CaCdI4 in P2/m | ML-r2SCAN+rVV10 | hole mass 1.3 m_e
Cl2Fr3I in #164 | ML-r2SCAN+rVV10 | hole mass 5 m_e